# Machine-learning estimates for possibly hypothetical materials

ML-r2SCAN+rVV10 and r2SCAN predicts that Bi2Te3 (P21/m) has a dimensionless Fröhlich hole–phonon coupling constant of 0.68.